Properties predicted by machine learning for materials that may not exist.

ML-r2SCAN gives InMnCo$_2$ (#225) a mean linear thermal expansion at 300 K of 14.8 ppm/K.